# Properties predicted by machine learning for real and hypothetical materials (not simulated directly)

ML-r²SCAN run on Sc10FeAl3 (P6_3/mmc, No. 194) finished: formation energy per atom = -0.23 eV per atom
ML-r2SCAN on a learned potential's paths run on YHfNbO6 (P2/c, No. 13), yttrium diffusion via vacancies, ion charge: 2, path: the easiest finished: diffusion barrier = 2.82 eV
ML-HSE06 run on CaTeF6 (C2/m), Ca vacancy (remark: further charges may be stable) finished: charge-state transition level (+1/0) referenced to the VBM = 0.64 eV
ML-r²SCAN run on PbSb2S4 (Pnma) (remark: without LO-TO splitting) finished: ω_max(Γ) = 325 cm^-1
ML-r2SCAN+rVV10 with HSE06 band edges run on film of V (110) on rutile-structured GeO2 (110) finished: Schottky barrier Φn = 0.45 eV
ML-HSE06 run on MgBeZn6Se8(001) surface (P-1, No. 2), from the bulk band edges finished: ionisation energy = 6.29 eV
ML-r2SCAN+rVV10 and PBEsol+U run on Ba2HfZrSe6 (Fm-3m) finished: static dielectric constant ε0 = 74
ML-r²SCAN run on CuMg2O3 (P4/nmm) (remark: without LO-TO splitting) finished: ω_max(Γ) = 617 cm^-1
ML-r²SCAN run on NdPtGa (Pnma, No. 62) finished: room-temperature resistivity = 59 μΩ-cm
ML-r²SCAN run on crystalline TaSc on amorphous ZrO2 (remark: a learned potential made the glass; this method failed a lab check) finished: effective work function = 3.55 eV
ML-r²SCAN run on Fr2CaZn2O4 (R3, No. 146) finished: electron effective mass m* = 0.33 m_e
an ML model of a dielectric-dependent hybrid + spin-orbit coupling run on interface of PbZr0.25Hf0.75O3 with BaSn0.25Ti0.75O3 on SrZr0.5Sn0.5O3(001) (remark: this method failed a lab check) finished: valence band offset of PbZr0.25Hf0.75O3 with respect to BaSn0.25Ti0.75O3 = 0.72 eV
ML-r²SCAN run on Ni3Ge (Pm-3m, No. 221) finished: room-temperature resistivity = 38.6 μΩ-cm
ML-RPBE run on Ni2CO4(100) surface (Fd-3m, No. 227) finished: DFT-RPBE adsorption energy E_ads of H = 0.09 eV
ML-r²SCAN run on RbBiTe2 (R-3m, No. 166) finished: r2SCAN high-frequency relative permittivity = 10.0
ML-r²SCAN run on Al2GeS (I-42d), (001) surface, from the bulk band edges finished: ionisation energy = 5.76 eV
ML-r2SCAN+U run on MnFe2Br6 (P4_2/mnm, No. 136) finished: estimated Eg = 2.73 eV
ML-HSE06 run on HgAsSeI (P3m1, No. 156) finished: estimated Eg = 1.55 eV
ML-HSE06 run on YbBiO3 (Pnma, No. 62) finished: estimated Eg = 3.37 eV
ML-r2SCAN, quasi-harmonic to first order run on Y16Mn7P24W (P2/m, No. 10) finished: mean linear thermal expansion coefficient at 300 K from r2SCAN = 10.1 ppm/°C
ML-r²SCAN run on Ta3Mg on amorphous SiO2 (remark: a learned potential made the glass) finished: work per unit area to separate the interface without relaxation = 1.63 J m-2
ML-r2SCAN with HSE06 band edges run on interface between Ta5As4 and 4H-SiC (000-1) (remark: this method failed a lab check) finished: Schottky barrier Φn = 1.38 eV
ML-r²SCAN run on AgGeNbO5(110) surface (C2/c, No. 15) finished: surface energy = 0.79 J m-2
ML-r²SCAN run on Ba24Mo7SeO48(001) surface (P-1, No. 2) finished: surface energy = 0.51 J m-2